Estimates for ideal, clean interfaces

Crystal & Theory & Remark & W_sep [J/m^2] \\
\hline
ScGe(001)/BaS3(100) interface & surrogate r2SCAN+rVV10 & this method failed a lab check: work of separation & 1.67 \\
LiCl(100)/NdBO3(101) interface & surrogate r2SCAN+rVV10 & - & 0.63 \\
SrF2(110)/polar orthorhombic ZrO2(110) interface & surrogate r2SCAN+rVV10 & - & 1.33 \\
AlSb(110)/Cu2CdSiTe4(110) interface & surrogate r2SCAN+rVV10 & - & 0.77 \\
CoAl(110) in contact with C40-structured TaSi2(11−21) & surrogate r2SCAN+rVV10 & this method has passed no lab check, and failed one on pairs that react & 3.58 \\
V3Ge(111)/Ca3GeO(110) interface & surrogate r2SCAN+rVV10 & this method failed a lab check: work of separation & 2.18 \\
Be(0001)/InGaO3(0001) interface & surrogate r2SCAN+rVV10 & this method failed a lab check: work of separation & 2.49 \\
LiGa(111)/Cs2SnCl6(111) interface & surrogate r2SCAN+rVV10 & this method failed a lab check: work of separation & 1.13 \\
HfB12(111)/MnPS3(001) interface & surrogate r2SCAN+rVV10 & this method failed a lab check: work of separation & 1.17 \\
Fd-3m LaMg2(110) on R-3m Ca2PI(10-14) & surrogate r2SCAN+rVV10 & this method failed a lab check: work of separation & 0.79 \\
Im-3m W(110) on Cmcm SrSn(111) & surrogate r2SCAN+rVV10 & - & 2.44 \\
FePd(101)/Ag(110) interface & surrogate r2SCAN+rVV10 & - & 2.46 \\
P21/m Nb2Se3(10-1) on Pbam Ru5Si3(110) & surrogate r2SCAN+rVV10 & - & 1.65 \\
rhombohedral LaAlO3(01-12)/CdO(100) interface & surrogate r2SCAN+rVV10 & - & 0.93 \\
tetragonal PbTiO3(210)/CsGeI3(11-20) interface & surrogate r2SCAN+rVV10 & - & 0.51 \\
FeCo(110)/InTe(110) interface & surrogate r2SCAN+rVV10 & - & 2.05 \\
Mg(0001) on TiO2-ended BaTiO3(001) (cubic perovskite structure) & surrogate r2SCAN+rVV10 & this method failed a lab check: a work of adhesion's change between two substrates & 1.61 \\
NbIr(101)/TbN(100) interface & surrogate r2SCAN+rVV10 & this method failed a lab check: work of separation & 2.71 \\
Nb3Se4(10-10)/AlF3(10-14) interface & surrogate r2SCAN+rVV10 & this method failed a lab check: work of separation & 0.75 \\
LaCu2(10-10)/YAg(111) interface & surrogate r2SCAN+rVV10 & - & 2.86 \\
CoGa(110)/TiO2(101) [I41/amd] interface & surrogate r2SCAN+rVV10 & this method failed a lab check: work of separation & 0.66 \\
Sc(0001) in contact with MnP-structured PdSi(011) & surrogate r2SCAN+rVV10 & this method has passed no lab check, and failed one on pairs that react & 3.85 \\
F-43m GaSb(110) on P-3m1 Ag2BaS2(10-11) & surrogate r2SCAN+rVV10 & - & 0.36 \\
Hf5Te4(110)/YMg(100) interface & surrogate r2SCAN+rVV10 & - & 1.58 \\
Sb(0001) in contact with litharge-structured PbO(001) & surrogate r2SCAN+rVV10 & this method failed a lab check: a work of adhesion's change between two substrates & 0.29 \\
I41/amd Mo2N(001) on I-42m Cu2CdSiTe4(001) & surrogate r2SCAN+rVV10 & this method failed a lab check: work of separation & 1.75 \\
NbRu(101)/CdO(100) interface & surrogate r2SCAN+rVV10 & this method failed a lab check: work of separation & 2.78 \\
AuSn4(001)/InVO4(010) interface & surrogate r2SCAN+rVV10 & this method failed a lab check: work of separation & 1.04 \\